Rough figures, taken from calculations and perturbed at random.

Modelling Al for Si in plane 3 (site 1, with 4 Si as neighbours) at a contact of amorphous Ti0.50Si0.50 on Si, sample 2 with approximate r2SCAN (Ansatz, on VASP's structure), one finds that the electron SBH shift is about 0.26 eV.
Approximate r2SCAN with HSE06 band edges predicts the p-type Schottky barrier height for AuAl₂ on an InGaP₂ (001) substrate (remark: this method failed a lab check: a barrier's change between two contacts on one III–V crystal; this method failed a lab check: a barrier's change between two nitrides or other such compounds on Si or Ge) to be about 1.3 eV.
The approximate DFT-r2SCAN number for the transition level ε(-3/-2) measured from the VBM of a W vacancy in tungstenite (tungsten disulfide) (P6₃/mmc) (remark: v_W(-3) may not be converged) is about 0.79 eV.
For Fddd Ag2SO4(011) on Pnma Bi2S3(100), the approximate r2SCAN+rVV10 with HSE06 band edges Ec(film) - Ec(substrate) is about 1.58 eV.
